Values estimated by a neural network for known or invented materials:

[ML-r2SCAN+rVV10 with HSE06 band edges] Bi(0001) coating on MoO3(100) (molybdite structure): electron barrier = 0.43 eV
[ML-r2SCAN+rVV10 with HSE06 band edges] TiN(001) coating on BaO(001) (rock salt structure): electron barrier = 0.32 eV
[ML-r2SCAN+rVV10 with HSE06 band edges] Al3Sc(111) coating on ZrO2(001) (baddeleyite structure): electron barrier = 0.93 eV
[ML-r2SCAN+rVV10 with HSE06 band edges] Pt(111) coating on ThO2(110) (fluorite structure): electron barrier = 3.98 eV
[ML-r2SCAN+rVV10 with HSE06 band edges] Ga(010) coating on Si3N4(10−10) (α-silicon nitride structure): electron barrier = 3.75 eV
[ML-r2SCAN+rVV10 with HSE06 band edges] Co(0001) coating on LaAlO3(11−20) (rhombohedral perovskite structure): electron barrier = 1.56 eV
[ML-r2SCAN+rVV10 with HSE06 band edges] RuAl(110) coating on PbF2(110) (fluorite structure): electron barrier = 2.30 eV
[ML-r2SCAN+rVV10 with HSE06 band edges] Ag(001) on Li-ended LiAlO2(101) (γ-LiAlO2 structure): electron barrier = 2.90 eV